# A fitted model's guesses for real and hypothetical materials (not first-principles results)

Hf5CB4 in R-3m, C–B antisite pair, charge: 0
functional: ML-r2SCAN
defect formation energy E_form of a closely spaced antisite pair: 0.12 eV

ZnSc3GaTm2O10 in C2/c
functional: ML-HSE06, on the structure from r²SCAN
optical dielectric constant ε∞ calculated with HSE06: 3.79

Pd5Se8 in P-1
functional: ML-HSE06
estimated bandgap: 0.00 eV

Sm12Al2Ga4O27 in R-3c
functional: ML-r2SCAN
G: 72 GPa

GaZr5N6 in C2/m, (131)-oriented surface
functional: ML-r2SCAN
work function φ: 2.28 eV

amorphous silver-selenium-sulfur (19 at.% Ag, 54 at.% Se and 27 at.% S)
functional: ML-r²SCAN+rVV10
remark: a learned potential made the glass
Young's modulus of elasticity: 22.2 GPa

Ce2Pa4S7O7 in C2
functional: ML-HSE06
estimated bandgap: 1.26 eV

YIn7N8 in Cm, Y vacancy
functional: ML-HSE06
remark: further charges may be stable
ε(0/-1) − Ev: 1.29 eV

MnCr2Se4 in C2/m, (112) surface, from the bulk band edges
functional: ML-r2SCAN
ionization potential (IP): 5.41 eV

Ba2NiPt in R3m, (11-23) surface
functional: ML-r2SCAN
surface energy: 0.41 J/m^2

P63/mmc Zr3Al3C5(0001) on Pmmm KAuO2(001), fit 4
functional: ML-r²SCAN+rVV10 with HSE06 band edges
remark: this method failed a lab check
φBn: 1.66 eV

Rb2PdS in Cmcm
functional: ML-r2SCAN
electronic part of the relative permittivity (εel): 4.98

Ba2MgSnO5 in Cmc21
functional: ML-r²SCAN+rVV10
average electron effective mass: 0.42 m_e

TiAl(101) [P4/mmm]/TiSb2(112) [I4/mcm]
functional: ML-r²SCAN+rVV10
remark: this method failed a lab check
interface separation energy: 2.43 J/m^2

Cs3CaSn2Br9 in Pnma, interstitial H
functional: an ML model of the study of a defect (r²SCAN+rVV10, against HSE06's band edges)
remark: further charges may be stable
ΔEf of the defect at midgap under optimal growth conditions for its formation: 1.54 eV

Si in Cmcm, As_Si
functional: ML-r²SCAN with HSE06 band edges
remark: further charges may be stable
ε(0/-1) − Ev: 1.22 eV

KAg6SnO6 in R-3m
functional: ML-HSE06
estimated bandgap: 0.00 eV

amorphous La/Si-doped Ga2O3 (18 cation % La and 3 cation % Si)
functional: ML-r²SCAN+rVV10
remark: a learned potential made the glass
E_form: -2.38 eV per atom

a-B:H (59 at.% H, density 1.506 g/cm³)
functional: ML-r²SCAN+rVV10
remark: a learned potential made the glass
Young's modulus of elasticity: 64 GPa

SbCuAs2Se6 bilayer
functional: ML-r²SCAN+rVV10
remark: this method failed a lab check
separation work: 0.311 J/m^2

Ba4Mn16CN3 in P4/nmm
functional: ML-r2SCAN
G: 35.2 GPa

C8H14N2O7S2 in P2/c
functional: ML-HSE06
εs: 4.15

SrVO3/GaN(10-10) stack
functional: ML-r2SCAN
interfacial energy σ: 0.68 J/m^2

MgB2C2 in Pnma, temperature: 300
functional: ML-r2SCAN
lattice contribution to the thermal conductivity at 300 K (directional average, single isotope per element, r2SCAN + BTE): 35 W m-1 K-1

Sm3NiInS7 in P6_3
functional: ML-r2SCAN
average electron effective mass: 6.7 m_e

NaTlAg2SbS5 in C2
functional: ML-HSE06
estimated bandgap: 0.03 eV

Hf5N6H2 in R-3m, (0001)-oriented surface
functional: ML-r2SCAN
surface energy: 0.26 J/m^2

CsZnInAs2 in C2/m
functional: ML-r²SCAN+rVV10
estimated bandgap: 0.57 eV

SrThO3 in Cmcm, oxygen vacancy diffusion, path: the easiest
functional: ML-r²SCAN on a learned potential's paths
activation energy for migration: 0.63 eV

amorphous Si22Ge16Sb9Te45Se8
functional: an ML model of a learned potential
mass density (ρ): 4.63 g cm⁻³

SbTe3 in P-3m1, (0001) surface
functional: ML-r²SCAN+rVV10
work function φ: 4.83 eV

Co3PdF8 in P2/m
functional: ML-r²SCAN+rVV10
estimated bandgap: 0.53 eV